Approximate values from a learned model for materials that may not exist (not first-principles results):

When Ta2Ti2CoO6 (space group P-1) is calculated with ML-r2SCAN+U, the real part ε1 of the complex permittivity for 633 nm light is 5. We ran ML-r2SCAN meta-GGA on La16Mg2Al9Tl9 (space group R-3m) and found that its real part ε1 of the complex permittivity for 633 nm light is -2. When Ni5B4 (space group P63/mmc) is calculated with ML-r2SCAN meta-GGA, the real part ε1 of the complex permittivity for 633 nm light is 0. When Sc3TiMn3Ag9Pt6 (space group Amm2) is calculated with ML-r2SCAN meta-GGA, the real part ε1 of the complex permittivity for 633 nm light is -3. When GaIrNiLa (space group Amm2) is calculated with ML-r2SCAN meta-GGA, the real part ε1 of the complex permittivity for 633 nm light is -2. When Ho5Si2B3Pd9Pt6 (space group Pm-3m) is calculated with ML-r2SCAN meta-GGA, the real part ε1 of the complex permittivity for 633 nm light is 4. We ran ML-r2SCAN meta-GGA on Ir4Mn3V (space group Pmmm) and found that its real part ε1 of the complex permittivity for 633 nm light is 8. We ran ML-r2SCAN meta-GGA on Cu2CaSi (space group Pnma) and found that its real part ε1 of the complex permittivity for 633 nm light is 1. When Nb4SiTePt2 (space group P4mm) is calculated with ML-r2SCAN meta-GGA, the real part ε1 of the complex permittivity for 633 nm light is 2. When Sr2MgNiGe6 (space group P-3m1) is calculated with ML-r2SCAN meta-GGA, the real part ε1 of the complex permittivity for 633 nm light is 3. When Ir2SiBi (space group Pmn21) is calculated with ML-r2SCAN meta-GGA, the real part ε1 of the complex permittivity for 633 nm light is 6. When Co4GdB (space group P6/mmm) is calculated with ML-r2SCAN meta-GGA, the real part ε1 of the complex permittivity for 633 nm light is -3.